Surrogate-model predictions for materials that may not exist:

When Ba2Ag4GaSn3 [P-4m2] is calculated with ML-r²SCAN, the interband contribution to ε_2 at 0.75 eV is 34.8.